| Formula | Space group | Case | Method | Remark | Result |
|---|---|---|---|---|---|
| Ag2HgGeSe4 | I-42m | neutral Se vacancy, Se-rich | ML-r²SCAN+rVV10 | - | defect formation energy 1.49 eV |
| Li3AlCrO5 | Pna21 | - | ML-r²SCAN+U | - | energy of formation -2.51 eV per atom |
| a-Ta₁₅As₁₃Se₅₃S₁₉ (at.%) | - | - | an ML model of a learned potential | - | density 4.38 g/cm³ |
| Li₂ZnGeTe₄ | I-42m | point defect Ge_Zn | ML-HSE06 | further charges may be stable | transition level above valence band (+1/0) 0.52 eV |
| BaSrMgWO₆ | F-43m | (110)-oriented surface, from the bulk band edges | ML-r2SCAN | - | ionization potential 6.29 eV |
| Ge/AlAs₀.₈₁₂₅Sb₀.₁₈₇₅ heterojunction grown on Si₀.₇₅Ge₀.₂₅(001) | - | - | ML-HSE06 with spin–orbit coupling | this method failed a lab check | hole barrier from the first layer into the second 0.84 eV |
| TiSn₅Mo₂O₁₁ | P4₂/m | point defect Oᵢ | ML-DD-RSH-CAM | further charges may be stable | transition level above valence band (+1/0) 0.73 eV |
| Ti₅Mn₃Cu₂O₁₅ | P2/c | - | ML-HSE06 | - | predicted band gap 2.21 eV |